# A fitted model's guesses for materials that may not exist (not first-principles results)

crystal, space group, functional, negative ratio of transverse to axial strain
Co2Sc4MgLa4N5, "C2/m, #12", ML-r2SCAN, 0.271
Cs2MoO2S2, C2/c, ML-r2SCAN+rVV10, 0.320
Ca2Ge9RuPt4, "I4/m, #87", ML-r2SCAN, 0.344
Ag4Li2SeS2, "C2/m, #12", ML-r2SCAN+rVV10, 0.362